Properties predicted by machine learning (not calculations)

When Pd (001)/SnO2-ended BaSnO3 (001) is calculated with ML-r2SCAN+rVV10 with HSE06 band edges, the electron barrier height is 0.6 eV.

We ran ML-r2SCAN+rVV10 with HSE06 band edges on Ga (010)/baddeleyite-structured HfO2 (001) and found that its electron barrier height is 1.5 eV.

When Al (001)/α-cristobalite-structured SiO2 (111) is calculated with ML-r2SCAN+rVV10 with HSE06 band edges, the electron barrier height is 4.2 eV.

When Co (0001)/Li2O (110) is calculated with ML-r2SCAN+rVV10 with HSE06 band edges, the electron barrier height is 3.5 eV.